ML-r2SCAN meta-GGA predicts that ScYNi4 [F-43m] has an energy of formation of -0.4 eV per atom. ML-r2SCAN meta-GGA predicts that Cu2Fe2Sb [I4/mmm] has an energy of formation of 0.1 eV per atom. ML-r2SCAN meta-GGA predicts that Y12Si2Ag2CN [C2] has an energy of formation of -0.6 eV per atom. ML-r2SCAN meta-GGA predicts that ErTiGe [P4/nmm] has an energy of formation of -0.8 eV per atom.